Learned estimates of DFT results for materials that may not exist (not calculations).

| crystal | space group | functional | theoretical maximum power conversion efficiency of a 0.5 μm thick solar cell from direct absorption [%] |
|---|---|---|---|
| Os3Br2Cl18F | C2/c | ML-r2SCAN+rVV10 shifted to the HSE06 gap | 23.5 |
| RbSc2F7 (rubidium scandium fluoride) | Cmmm | ML-r2SCAN shifted to the HSE06 gap | 0.0 |
| C7H14N4S3 | P-1 | ML-r2SCAN+rVV10 shifted to the HSE06 gap | 0.2 |
| BaWTeO5F2 | P21/c | ML-r2SCAN shifted to the HSE06 gap | 0.0 |
| C3H7CrBrO7 | P212121 | ML-r2SCAN+U+rVV10 shifted to the HSE06 gap | 0.0 |
| SnRu2SiSe4 | I222 | ML-r2SCAN+rVV10 shifted to the HSE06 gap | 22.5 |
| HgCdS2 | Pna21 | ML-r2SCAN shifted to the HSE06 gap | 30.0 |
| Zn4BeSe5 (zinc beryllium selenide) | P3m1 | ML-r2SCAN shifted to the HSE06 gap | 8.9 |
| KLi2ScCl6 | R3 | ML-r2SCAN shifted to the HSE06 gap | 0.0 |
| NdAgCr2O8 | P-3m1 | ML-r2SCAN shifted to the HSE06 gap | 2.6 |
| Cs6SrF8 (cesium strontium fluoride) | Fm-3m | ML-r2SCAN shifted to the HSE06 gap | 0.0 |
| Tl3VFe2Cl11 (thallium vanadium iron chloride) | P4/mmm | ML-r2SCAN+U+rVV10 shifted to the HSE06 gap | 14.5 |
| Mn2NbV3P3Rh3O24 | P21 | ML-r2SCAN+U shifted to the HSE06 gap | 23.6 |
| CaCdBe2F8 (calcium cadmium beryllium fluoride) | I-4 | ML-r2SCAN shifted to the HSE06 gap | 0.0 |
| Pu2Zr4Zn2In2O17 | P-1 | ML-r2SCAN shifted to the HSE06 gap | 1.8 |
| NaBMo2O8 | P2/c | ML-r2SCAN shifted to the HSE06 gap | 0.0 |
| LiCdH3 (lithium cadmium hydride) | Cmc21 | ML-r2SCAN+rVV10 shifted to the HSE06 gap | 0.0 |
| Gd10H22Cl4N2Pd | P-1 | ML-r2SCAN+rVV10 shifted to the HSE06 gap | 11.2 |
| Ca2[Nd3O4(OH)4]Cl | P21/c | ML-r2SCAN shifted to the HSE06 gap | 0.0 |
| Cs3PuF7 | Cm | ML-r2SCAN shifted to the HSE06 gap | 0.1 |
| SrIn2I8 | C2/m | ML-r2SCAN+rVV10 shifted to the HSE06 gap | 4.3 |
| RbSbH2F8 | P-1 | ML-r2SCAN+rVV10 shifted to the HSE06 gap | 0.0 |
| C11H14BrN3O | P21 | ML-r2SCAN+rVV10 shifted to the HSE06 gap | 0.0 |
| Rb6CaSiAs4 | Fmm2 | ML-r2SCAN+rVV10 shifted to the HSE06 gap | 24.8 |
| KBiOSe | P21/m | ML-r2SCAN shifted to the HSE06 gap + SOC | 22.1 |
| BaGaON | Pca21 | ML-r2SCAN shifted to the HSE06 gap | 1.7 |
| C16F17Zr | P21 | ML-r2SCAN+rVV10 shifted to the HSE06 gap | 3.8 |
| CuCrIrO6 (copper chromium iridium oxide) | Cc | ML-r2SCAN+U shifted to the HSE06 gap | 29.0 |
| Ag3Fe3Ga2O3F12 | R32 | ML-r2SCAN shifted to the HSE06 gap | 1.9 |
| Rb(O2)F | R-3m | ML-r2SCAN shifted to the HSE06 gap | 1.0 |
| Ra2OClF | C2/m | ML-r2SCAN+rVV10 shifted to the HSE06 gap | 0.2 |
| Cd2Sb2O4IBr | Pm | ML-r2SCAN shifted to the HSE06 gap | 2.3 |